Surrogate-model predictions

anatase TiO2 (I41/amd), Si on O's site next to interstitial Ni | surrogate HSE06 | E$_{bind}$ for ($\mathrm{Si_{O}}$–$\mathrm{Ni_{i}}$)$^{8+}$ from $\mathrm{Si_{O}}^{6+}$ + $\mathrm{Ni_{i}}^{2+}$ (energy cost of separating the pair) -0.95 eV
β-gallium(III) oxide (C2/m), complex of arsenic replacing oxygen and indium replacing gallium | estimated HSE06 | E$_{bind}$ for Fermi level in the middle of the gap (energy cost of separating the pair) -0.01 eV
indium phosphide, complex of barium replacing indium and nitrogen replacing phosphorus | ML-HSE06 | E$_{bind}$ for ($\mathrm{Ba_{In}}$–$\mathrm{N_{P}}$)$^{-}$ from $\mathrm{Ba_{In}}^{-}$ + $\mathrm{N_{P}}^{0}$ (energy cost of separating the pair) 0.73 eV
α-tin monoxide, complex of a copper interstitial defect and a nitrogen interstitial defect | ML-HSE06 | E$_{bind}$ for ($\mathrm{Cu_{i}}$–$\mathrm{N_{i}}$)$^{0}$ from $\mathrm{Cu_{i}}^{+}$ + $\mathrm{N_{i}}^{-}$ (energy cost of separating the pair) 0.8 eV
IGZO (P2/m), complex of hafnium replacing indium and silicon replacing indium, compositionally ordered alloy | ML-HSE06 | E$_{bind}$ for neutral pair from neutral constituents (energy cost of separating the pair) -0.04 eV
silicon, complex of a substitutional platinum atom and a chromium interstitial defect | estimated HSE06 | E$_{bind}$ for ($\mathrm{Pt_{Si}}$–$\mathrm{Cr_{i}}$)$^{0}$ from $\mathrm{Pt_{Si}}^{-}$ + $\mathrm{Cr_{i}}^{+}$ (energy cost of separating the pair) 1.33 eV
magnesium oxide, complex of boron replacing magnesium and chlorine replacing oxygen | surrogate HSE06 | E$_{bind}$ for ($\mathrm{B_{Mg}}$–$\mathrm{Cl_{O}}$)$^{2+}$ from $\mathrm{B_{Mg}}^{+}$ + $\mathrm{Cl_{O}}^{+}$ (energy cost of separating the pair) 0.65 eV
4H-silicon carbide, complex of cobalt replacing silicon and molybdenum replacing silicon | ML-HSE06 | E$_{bind}$ for Fermi level at the valence band maximum (energy cost of separating the pair) -0.33 eV
2H-MoS2 (P63/mmc), N on S's site next to a vacancy of S | ML-estimated HSE06 | E$_{bind}$ for ($\mathrm{N_{S}}$–$\mathrm{V_{S}}$)$^{+}$ from $\mathrm{N_{S}}^{0}$ + $\mathrm{V_{S}}^{0}$ + h⁺ (energy cost of separating the pair) 0.76 eV
α-aluminum oxide, complex of sodium replacing aluminum and tungsten replacing aluminum | ML-HSE06 | E$_{bind}$ for neutral pair from neutral constituents (energy cost of separating the pair) 7.94 eV
rutile germania (P4$_{2}$/mnm), complex of chlorine replacing oxygen and a copper interstitial defect | estimated HSE06 | E$_{bind}$ for ($\mathrm{Cl_{O}}$–$\mathrm{Cu_{i}}$)$^{0}$ from $\mathrm{Cl_{O}}^{+}$ + $\mathrm{Cu_{i}}^{0}$ + e⁻ (energy cost of separating the pair) 0.32 eV
alpha-quartz silica (P3$_{2}$21), complex of calcium replacing silicon and the silicon vacancy | ML-HSE06 | E$_{bind}$ for neutral pair from neutral constituents (energy cost of separating the pair) 4.19 eV
disilicon dinitride oxide (Cmc2$_{1}$), complex of tungsten replacing silicon and a copper interstitial defect | ML-estimated HSE06 | E$_{bind}$ for ($\mathrm{W_{Si}}$–$\mathrm{Cu_{i}}$)$^{+}$ from $\mathrm{W_{Si}}^{0}$ + $\mathrm{Cu_{i}}^{+}$ (energy cost of separating the pair) 0.67 eV
ferroelectric orthorhombic hafnia, complex of cadmium replacing hafnium and scandium replacing hafnium | ML-estimated HSE06 | E$_{bind}$ for Fermi level in the middle of the gap (energy cost of separating the pair) -0.26 eV
gallium arsenide, complex of boron replacing gallium and beryllium replacing gallium | ML-HSE06 | E$_{bind}$ for Fermi level in the middle of the gap (energy cost of separating the pair) -0.07 eV
wurtzite ZnO (P63mc), Sr on Zn's site next to interstitial Na | ML-HSE06 | E$_{bind}$ for neutral pair from neutral constituents (energy cost of separating the pair) 0.09 eV